Surrogate-model predictions

{"compound": "tetragonal AgAlSe2(101)/cubic InAs(100)", "method": "surrogate r2SCAN+rVV10", "work of interfacial separation [J m⁻²]": 0.76}
{"compound": "fcc Al(111)/cubic SrTl(111)", "method": "surrogate r2SCAN+rVV10", "work of interfacial separation [J m⁻²]": 1.37}
{"compound": "CsCl-type TlCl(100)/orthorhombic LaFeO3(100)", "method": "surrogate r2SCAN+rVV10", "work of interfacial separation [J m⁻²]": 0.34}
{"compound": "fcc Cu(111)/cubic BaZrO3(110)", "method": "surrogate r2SCAN+rVV10", "remark": "this method failed a lab check: work of separation", "work of interfacial separation [J m⁻²]": 1.06}
{"compound": "Fm-3m Al(110) on I4mm Pb2ZrTiO6(100) [perovskite (110)]", "method": "surrogate r2SCAN+rVV10", "remark": "this method failed a lab check: work of separation", "work of interfacial separation [J m⁻²]": 1.74}
{"compound": "P21212 Pd7Se4(010) on Fm-3m Pd(100)", "method": "surrogate r2SCAN+rVV10", "work of interfacial separation [J m⁻²]": 2.6}
{"compound": "Sr(001) on top of Li3PO4(110)", "method": "surrogate r2SCAN+rVV10", "remark": "this method failed a lab check: a work of adhesion's change between two substrates", "work of separation (WoS) [J m⁻²]": 0.51}
{"compound": "P4/mmm Ba2Nb5O9(001) on P41212 SiO2(100)", "method": "surrogate r2SCAN+rVV10", "remark": "this method failed a lab check: work of separation", "work of interfacial separation [J m⁻²]": 2.16}